Q: What does ML-r²SCAN+U give for SnAlO4 [I41md]?
A: The solar energy absorption of an opaque layer is 78.9 %.

Task: estimate the ML-r²SCAN result for Cu2 Pd1 Zn5 [I4/mmm].
Answer: solar energy absorption of an opaque layer 21.0 %